V25Pt2C7 [P-3m1]; ML-r²SCAN; shear modulus: 115 GPa
hexagonal InSc6Zr [P-6m2, hexagonal]; ML-r²SCAN; shear modulus: 35.0 GPa
tetragonal MgZr2Sn [P4/mmm, tetragonal]; ML-r²SCAN; shear modulus: 45.7 GPa
tetragonal HgCd2ZnSe4 [I-42m, tetragonal]; ML-r2SCAN+rVV10; shear modulus: 16.7 GPa